Properties predicted by machine learning for known or invented materials

ML-r²SCAN predicts that the Br₄F₄In₃Tl (01-11) surface (space group P-3m1) has an ionization energy of 6.65 eV.